VB deposited on Ge(001) by ML-DFT (r2SCAN) => interface energy 2.19 J/m²
Hf2Ga3 deposited on CdTe(001) by ML-DFT (r2SCAN) => interface energy 0.72 J/m²